Surrogate-model predictions for real and hypothetical materials (not calculations):

compound	symmetry	method	remark	result
Co₂SiNi₃Ir₃	#71	ML-DFT (r2SCAN)	-	spin polarisation of the current 29 %
bismuth telluride	#8	ML-r2SCAN+rVV10	-	atomization energy per atom 2.75 eV atom⁻¹
Mn₂In₂Nb	#164	ML-DFT (r2SCAN)	-	magnetic moment 0.002 μB/atom
ordered InSb₀.₇₅P₀.₂₅	#215	ML-r2SCAN+rVV10	-	largest gap in the phonon spectrum 70 cm-1
HoMnPSe	#11	ML-r2SCAN+rVV10	4f moments left out	maximum magnetic moment on an individual atom 3.9 μ_B
tetragonal TiSb₂(101)/monoclinic Ni₅Ge₃(001) junction	-	ML-r2SCAN+rVV10	-	ΔΦ (film relative to the substrate) -0.43 eV
YFe₅	#191	ML-DFT (r2SCAN)	-	vibrational contribution to the free energy at 200 K 14.1 meV atom⁻¹
CaOs2Al10	Cmcm	ML-DFT (r2SCAN)	-	density of states at the Fermi level with spin-orbit coupling 0.317 per eV per atom